SbCrTeO₆ (Cm, No. 8) by ML-DFT-HSE06 → predicted energy band gap 2.4 eV
yttrium nickel carbide YNi₂C₂ (Pbam, No. 55) by ML-DFT-r2SCAN → enthalpy of formation -0.3 eV/atom
rubidium gallium antimonide Rb₃GaSb₂ (Ibam, No. 72), interstitial H atom by an ML model of the study of a defect (r2SCAN+rVV10, against HSE06's band edges) (remark: further charges may be stable) → E_f(defect) at EF = (EV + EC)/2 for the most favorable chemical potentials 1.2 eV
Re(0001) bonded to Hf-terminated SrHfO₃(101) by ML-r2SCAN+rVV10 with HSE06 band edges → Ec − EF at the interface 2.6 eV
titanium(IV) oxide (TiO₂) (Pca2₁, No. 29), Ti-site Lu, in the growth limit that most favours this defect by ML-r2SCAN with HSE06 band edges (remark: further charges may be stable) → formation energy ΔEf with the Fermi level at the center of the bandgap 1.1 eV
I4/mmm NbGa3(001) on F-43m ZnTe(100) by ML-r2SCAN+rVV10 with HSE06 band edges (remark: this method failed a lab check) → Ec − EF at the interface 1.4 eV
Er₅Ga₃/AlGaSb₂(001) metal-semiconductor junction by ML-DFT-r2SCAN → interface energy -0.5 J m⁻²
Hf₄CN (I4₁md, No. 109) by ML-r2SCAN, quasi-harmonic to first order → average linear CTE at room temperature (r2SCAN) 5 ppm/°C